Surrogate-model predictions

surrogate HSE06 hybrid DFT run on MgO (space group Fm-3m), Fe-C pair (FeMg–CO) finished: binding energy (positive if they attract) (Fermi level at the conduction band's bottom) = 0.52 eV
ML-predicted HSE06 hybrid DFT run on GaSb-I, Cl-Be pair (ClSb–BeGa) finished: binding energy (positive if they attract) (Fermi level at the conduction band's bottom) = 0.39 eV
estimated HSE06 hybrid DFT run on monoclinic ZrO2 (space group P21/c), P-Ba pair (PO–BaZr) finished: binding energy (positive if they attract) (Ba_Zr(0) + P_O(+5) → Ba_Zr–P_O(+5)) = 3.67 eV
ML-predicted HSE06 hybrid DFT run on HfSiO4 (space group I41/amd), Ag on Si's site next to Y on Hf's site finished: binding energy (positive if they attract) (Ag_Si(-1) + Y_Hf(-1) → Ag_Si–Y_Hf(-2)) = -0.04 eV